Estimates, from a fitted model

Columns: ML-estimated low-frequency dielectric constant; ML-estimated room-temperature thermal conductivity [W/(m K)]; ML-estimated melting point [K]
BaSr(WO4)2 | 9.5 2.63 1690
Ba5Nb2As2O15 | 15.6 1.45 1717
Sr2(BO3)Br | 8.2 2.27 1607
CuIrF4.5Cl1.5 | 5.9 1.99 630
LuTiNbO6 | 24.4 2.26 1998
monoclinic In2SiO5 (#15) | 10.1 6.5 1982
ErO10Sr4Y3 | 17.6 1.53 2268
tetragonal LiGeRhO4 (#82) | 9.3 4.85 1463
AlGaTe3 | 12.2 1.44 1078
LiDy0.32Mn1.68O4 | 17.2 3.16 1614
Hf2ZrNb2ZnO12 | 24.1 2.03 1969
NdP3S9 | 9.1 1.24 938
BaWS4 | 10.1 1.51 1301
cubic Li2WS4 (#227) | 7.9 2.14 886
Mg2TiZn2Ge2O10 | 13.0 2.51 1552
GdTaSi2GeO10 | 11.5 3.22 1789
LiBiMoWO8 | 29.7 1.47 1197
Sr3NdNb3O12 | 35.0 1.12 1855
Rb2CaTiO4 | 9.7 1.65 1542
NaFeTe1.6Se0.4O6 | 14.1 1.64 1011
Na6Tb3Ga3Fe2O15 | 12.8 2.88 1505
Ba5Sb2Ta2O15 | 21.1 1.84 2087
Mg3As2O8 | 6.7 4.83 1654
FeReN4 | 17.9 23.0 1402